| Compound | Space group | System | Functional | Remark | Result |
|---|---|---|---|---|---|
| Cs2 Pt1 Se16 | C2/c, monoclinic | - | ML-r2SCAN+rVV10 | - | lattice contribution to the thermal conductivity at 300 K (directional average, single isotope per element, r2SCAN + BTE) 0.37 W/m·K |
| H1 I1 Pb1 Se1 | C2/m, monoclinic | - | ML-r2SCAN+rVV10 | - | formation energy per atom -0.44 eV/atom |
| Ge1 Mo1 O8 Y2 | P2/c, monoclinic | - | ML-r2SCAN meta-GGA | - | electron effective mass m* 3.8 m0 |
| YBi (yttrium bismuthide) | Fm-3m, cubic | (Bi_Y + Y_Bi) defect complex, charge: 0 | ML-r2SCAN+rVV10 | - | formation energy of a close antisite pair 7.97 eV |
| LiNbO3-type TiMnO3 | - | (11-20)-oriented surface | an ML model of the study of adsorption in HSE06 (starting from r2SCAN's structures) | - | O adsorption energy (HSE06) 0.85 eV |
| Ag2ZnSiS4 | Pmn21 | (010) surface | an ML model of the study of adsorption in HSE06+D4 (starting from r2SCAN's structures) | - | energy change on sulfur adsorption using the HSE06 hybrid functional with Grimme's D4 dispersion 1.10 eV |
| CdSe/In0.5625Al0.3125Ga0.125P heterojunction on GaSb(001) | - | - | ML-HSE06 + spin-orbit coupling | this method failed a lab check | conduction band offset Ec(second layer) − Ec(first layer) 0.55 eV |
| AlP0.125As0.875/Al0.5In0.5P heterojunction on In0.3125Ga0.6875As(001) | - | - | ML-HSE06 + spin-orbit coupling | this method failed a lab check | valence band offset Ev(first layer) − Ev(second layer) 0.17 eV |
| Mg2 Nb4 O13 Rb2 | C2/m, monoclinic | - | ML-r2SCAN meta-GGA | - | hole effective mass 8.7 m0 |
| H20 N6 O6 Si18 | P2_13, cubic | - | ML-HSE06 hybrid DFT | - | predicted band gap 4.27 eV |
| Y4C7 | P21/c | Mg on C's site | ML-r2SCAN with HSE06 band edges | further charges may be stable | (0/1+) charge transition level above the VBM 0.50 eV |
| Co5 Dy1 P6 Zr3 | Pnma, orthorhombic | (011)-oriented surface | ML-r2SCAN meta-GGA | - | E_vac − EF 3.86 eV |
| Mo2 O10 Sr1 Te3 | P2_1/c, monoclinic | - | ML-r2SCAN+U | - | orientation-averaged linear expansion coefficient α(300 K) 9.3 ×10⁻⁶ K⁻¹ |
| Ag1 Cl6 Ru1 | R-3, rhombohedral | (0001)-oriented surface | ML-r2SCAN meta-GGA | - | ionization energy 7.12 eV |
| Ba2InUS6 | P21/c | F on S's site | ML-DD-RSH-CAM | further charges may be stable | (0/1+) charge transition level above the VBM 1.80 eV |
| TiOH·H2O | Cmc2_1, orthorhombic | niobium substitutional on titanium (Nb_Ti), at the chemical potential limit most favorable to the defect | ML-r2SCAN with HSE06 band edges | further charges may be stable | defect formation energy with EF halfway between the VBM and CBM 1.87 eV |
| KNbO3/NaTaO3 heterojunction on KTa0.5Nb0.5O3(001) | - | - | an ML model of a dielectric-dependent hybrid + spin-orbit coupling | this method failed a lab check | conduction band offset Ec(second layer) − Ec(first layer) 0.98 eV |
| monolayer MoTe2 on Bi(01-12) | - | - | ML-r2SCAN+rVV10 | - | unrelaxed W_sep 0.36 J m⁻² |
| Al2 N6 Zr3 | R-3c, rhombohedral | temperature: 300 K | ML-r2SCAN meta-GGA | - | κL (isotopically pure) 7.3 W/m·K |
| β-Ga1.5In0.5O3/β-Al1.25In0.5Ga0.25O3 heterojunction on β-Ga2O3(010) | - | - | an ML model of a dielectric-dependent hybrid + spin-orbit coupling | this method failed a lab check | conduction band offset Ec(second layer) − Ec(first layer) 0.92 eV |
| As1 Bi1 Cd2 O6 | P2_1, monoclinic | - | ML-HSE06 hybrid DFT | - | predicted band gap 3.55 eV |
| Pd2B on Ga2AsSb(001) | - | - | ML-r2SCAN meta-GGA | - | areal energy density of the interface 0.28 J m⁻² |
| La6MgAl12Ga12Sb | P2 | - | ML-r2SCAN meta-GGA | - | formation energy per atom -0.46 eV/atom |
| Y3Pd5 | Cmmm | - | ML-DFT (PBEsol) | - | B0 114 GPa |
| ordered Cs0.5K0.5Se0.5S0.5 | P3m1, trigonal | - | ML-r2SCAN+rVV10 | - | predicted band gap 1.42 eV |
| Sc3Zn4As4 | Immm | (011) surface | ML-DFT (PBEsol) | - | E_vac − EF 3.91 eV |
| MgAl2SiP4 | Pc | - | ML-r2SCANh | - | static dielectric constant κ 9.4 |
| crystalline WZrC2/a-HfO2 gate stack | - | - | ML-r2SCAN meta-GGA | a learned potential made the glass | rigid work of separation 1.85 J m⁻² |
| Pt3 Si2 | R-3c, rhombohedral | (01-12)-oriented surface | ML-r2SCAN meta-GGA | - | E_vac − EF 4.98 eV |
| As2 Co2 Cu1 O8 | P-1, triclinic | - | ML-r2SCAN+U | - | hole effective mass 7.6 m0 |
| Sr3IrZn2 | Pnma | (103) surface | ML-r2SCAN meta-GGA | - | E_vac − EF 2.67 eV |
| Fe15 I14 O6 | P2_1, monoclinic | - | ML-r2SCAN+rVV10 | - | predicted band gap 0.54 eV |